Estimates from a network trained on simulations for materials that may not exist (not simulated directly):

| formula | symmetry | method | remark | result |
|---|---|---|---|---|
| Pt₃Sn(111) on layered boron nitride-structured BN(0001) | - | ML-r²SCAN+rVV10 with HSE06 band edges | - | n-SBH 3.8 eV |
| Bi3As2NO12 | I41/a | ML-HSE06 | - | predicted E_gap 4.2 eV |
| CrIr₄ | I4/m, #87 | ML-r2SCAN | - | modulus of rigidity (G) 214 GPa |
| Tb2Nd3Eu4O15 | Pnma | ML-r2SCAN | without LO-TO splitting | highest phonon wavenumber at q = 0 (without LO–TO splitting) 665 cm⁻¹ |
| AlGaN₂(10-10)–RhGa interface | - | ML-r2SCAN | - | interface energy E_int 1.9 J m⁻² |
| Ca9TiMn2O18 | C2/m | ML-r2SCAN | - | average electron effective mass 4 m_e |
| amorphous Ge19Te17S51Se13 | - | ML-r2SCAN | a learned potential made the glass | dielectric constant κ (static) 9 |
| amorphous Te42Si11S47 | - | ML-HSE06 | a learned potential made the glass | predicted band gap (tail states excluded) 1.8 eV |